# Machine-learning estimates for materials that may not exist (not first-principles results)

With an ML model of a learned potential, we obtain for non-crystalline Ge-S-Se-Ga-As (22 at.% S, 21 at.% Se, 18 at.% Ga and 17 at.% As, balance Ge) a density of 4.27 g cm⁻³.
Calculations on B at an interstitial site (B(i)) in ScSe2 (space group C2/m, #12) with an ML model of the study of a defect (r2SCAN, against HSE06's band edges) (remark: further charges may be stable) yield a formation energy of the defect with the Fermi level at mid-gap, under growth conditions that favour it of 2.22 eV.
Calculations on Va(S) migration in Ga2SeS2 (space group Cc, #9) (ion charge: -2, path: the easiest) with ML-r2SCAN+rVV10 on a learned potential's paths yield an activation barrier for hopping of 1.14 eV.
Calculations on BaAu6In4 (space group P-6, #174) with ML-DFT-r2SCAN yield an elastic shear modulus of 16.7 GPa.
Calculations on a (0001)-oriented surface of Mn3Ni4Zn (space group R-3m, #166) with ML-DFT-r2SCAN yield a surface energy of 2.05 J/m2.
Calculations on amorphous Si44Ge20Se36 with ML-DFT-r2SCAN (remark: a learned potential made the glass) yield a static dielectric constant ε_0 of 12.2.
With ML-DFT-r2SCAN, we obtain for YMo6Bi8 (space group R-3, #148) a formation energy per atom of 0.02 eV per atom.
With ML-DFT-r2SCAN, we obtain for a (201)-oriented surface of Ti2SnGe2C4O18 (space group Pm, #6) an ionization potential of 7.80 eV.